## RbSr₁₂SmZr₃O₂₀ in P2, #3, 300 K
ML-r2SCAN results
polycrystalline lattice thermal conductivity (100 nm grain size): 2.04 W/(m K)

## Ba₂Ti₂O₅ in P4₂/mmc, #131
ML-r2SCAN results
magnetic moment per atom: 0.001 μB per atom

## Hg₂Cd₃SeS₄ in Imm2, #44, 300 K
ML-r2SCAN results
frequency at which the normalised accumulated lattice thermal conductivity reaches 90%: 109 cm-1

## U₄Ag₃Al in Pmm2, #25
ML-r2SCAN results
g(EF): 1.04 per eV per atom